* Mo5N8 in P2/m, neutral N vacancy, N-rich: ML-r2SCAN formation enthalpy 0.68 eV
* SrRhGa3 in Cmcm, neutral Ga vacancy, Ga-rich: ML-r2SCAN formation enthalpy 1.71 eV
* MgPbO₃ in #148, neutral O vacancy (VO), O-rich growth conditions: ML-HSE06 formation enthalpy 2.14 eV
* ScAl in #63, neutral Sc vacancy (VSc), Sc-rich growth conditions: ML-r2SCAN formation enthalpy 2.60 eV
* AlSb₂V₂N₃ in #194, neutral N vacancy (Vac_N), N-rich growth conditions: ML-r2SCAN formation enthalpy 2.92 eV
* LaPd₂Si₂ in #129, neutral Si vacancy (VSi), Si-rich growth conditions: ML-r2SCAN formation enthalpy 1.58 eV
* AISe in #122, neutral Se vacancy (VSe), Se-rich growth conditions: ML-r2SCAN+rVV10 formation enthalpy 2.17 eV
* Mg30SrZnO32 in P4/mmm, neutral O vacancy, O-rich: ML-r2SCAN formation enthalpy 6.37 eV
* Mg5ZnSb4 in Pm, neutral Zn vacancy, Zn-rich: ML-r2SCAN formation enthalpy 0.58 eV
* LuPt₂Ge in #63, neutral Pt vacancy (VPt), Pt-rich growth conditions: ML-r2SCAN formation enthalpy 1.74 eV
* CuIr₃As₂Si₂ in #115, neutral Cu vacancy (VCu), Cu-rich growth conditions: ML-r2SCAN+rVV10 formation enthalpy 0.32 eV
* lutetium orthoniobate in #13, neutral O vacancy (VO), O-rich growth conditions: ML-r2SCAN+U formation enthalpy 5.96 eV
* LaZr₄₂Sc₇Ti₆Pd₁₆ in #143, neutral Zr vacancy (VZr), Zr-rich growth conditions: ML-r2SCAN formation enthalpy 1.18 eV
* Zr₃InC₂ MAX phase, neutral C vacancy (VC), C-rich growth conditions: ML-r2SCAN formation enthalpy 3.09 eV
* Y2SiS in I41/amd, neutral S vacancy, S-rich: ML-r2SCAN formation enthalpy 5.06 eV
* Sr₅Nb₅Si₁₇ in #58, neutral Si vacancy (VSi), Si-rich growth conditions: ML-r2SCAN formation enthalpy 0.69 eV